Estimated by a model fitted to DFT

With ML-HSE06, we obtain for a single Br atom replacing O adjacent to a single Na interstitial in α-Al2O3 (R-3c) a binding energy of the complex formed via Br_O(-1) + Na_i(+1) → Br_O–Na_i(0) of 1.19 eV.